Predictions of a model fitted to DFT for known or invented materials (not first-principles results)

We ran ML-r2SCAN with hybrid band edges, after melting in r2SCAN on La0.7Ti0.3O1.65 deposited on Si (remark: this method failed a lab check) and found that its conduction-band offset ΔEc (La0.7Ti0.3O1.65 relative to Si) is 1.69 eV.
We ran ML-r2SCAN with hybrid band edges on amorphous P0.8Ga0.2O2.3 on InGaP2 (remark: a learned potential made the glass; this method failed a lab check) and found that its conduction-band offset ΔEc (P0.8Ga0.2O2.3 relative to InGaP2) is 3.74 eV.
We ran ML-r2SCAN with hybrid band edges on Ti0.9Sn0.1O2 deposited on 4H-SiC (remark: a learned potential made the glass; this method failed a lab check) and found that its conduction-band offset ΔEc (Ti0.9Sn0.1O2 relative to 4H-SiC) is -0.37 eV.
We ran ML-r2SCAN with hybrid band edges on Ge0.6Mg0.4O1.37N0.15 deposited on 4H-SiC (remark: a learned potential made the glass; this method failed a lab check) and found that its conduction-band offset ΔEc (Ge0.6Mg0.4O1.37N0.15 relative to 4H-SiC) is -0.11 eV.
We ran ML-r2SCAN with hybrid band edges on La0.7Al0.3O1.5 deposited on GaN (remark: a learned potential made the glass; this method failed a lab check) and found that its conduction-band offset ΔEc (La0.7Al0.3O1.5 relative to GaN) is 1.94 eV.
We ran ML-r2SCAN with hybrid band edges on Mg0.6Ga0.4O1.2 deposited on 1L MoS2 (remark: a learned potential made the glass; this method failed a lab check) and found that its conduction-band offset ΔEc (Mg0.6Ga0.4O1.2 relative to MoS2) is 1.97 eV.
We ran ML-r2SCAN with hybrid band edges on La0.6Al0.4O1.5 deposited on 4H-SiC (remark: a learned potential made the glass; this method failed a lab check) and found that its conduction-band offset ΔEc (La0.6Al0.4O1.5 relative to 4H-SiC) is 0.71 eV.
We ran ML-r2SCAN with hybrid band edges on amorphous Nd0.7Y0.3O1.65 on GaN (remark: a learned potential made the glass; this method failed a lab check; 4f levels left out) and found that its conduction-band offset ΔEc (Nd0.7Y0.3O1.65 relative to GaN) is 1.45 eV.
When Ga2O3 deposited on SiGe is calculated with ML-r2SCAN with hybrid band edges (remark: a learned potential made the glass; this method failed a lab check), the conduction-band offset ΔEc (Ga2O3 relative to SiGe) is -0.33 eV.
We ran ML-r2SCAN with hybrid band edges on Sr0.9Hf0.1O1.1 deposited on GaN (remark: a learned potential made the glass; this method failed a lab check) and found that its conduction-band offset ΔEc (Sr0.9Hf0.1O1.1 relative to GaN) is 1.20 eV.
When amorphous Si1O0.8N0.8 on monolayer WS2 is calculated with ML-r2SCAN with hybrid band edges (remark: a learned potential made the glass; this method failed a lab check), the conduction-band offset ΔEc (Si1O0.8N0.8 relative to WS2) is 2.13 eV.
We ran ML-r2SCAN with hybrid band edges on amorphous YBSe3 on GaN (remark: a learned potential made the glass; this method failed a lab check) and found that its conduction-band offset ΔEc (YBSe3 relative to GaN) is 1.44 eV.
We ran ML-r2SCAN with hybrid band edges on Hf0.5Ge0.5O1.71N0.19 deposited on 1L MoS2 (remark: a learned potential made the glass; this method failed a lab check) and found that its conduction-band offset ΔEc (Hf0.5Ge0.5O1.71N0.19 relative to MoS2) is 1.49 eV.
When Tm0.8Hf0.2O1.6 deposited on GaN is calculated with ML-r2SCAN with hybrid band edges (remark: a learned potential made the glass; this method failed a lab check; 4f levels left out), the conduction-band offset ΔEc (Tm0.8Hf0.2O1.6 relative to GaN) is 1.52 eV.
We ran ML-r2SCAN with hybrid band edges on Sr2Ta2O7 deposited on Si (remark: a learned potential made the glass; this method failed a lab check) and found that its conduction-band offset ΔEc (Sr2Ta2O7 relative to Si) is 1.28 eV.
When P0.5Nd0.5O1.22N0.52 deposited on 4H-SiC is calculated with ML-r2SCAN with hybrid band edges (remark: a learned potential made the glass; this method failed a lab check; 4f levels left out), the conduction-band offset ΔEc (P0.5Nd0.5O1.22N0.52 relative to 4H-SiC) is 1.77 eV.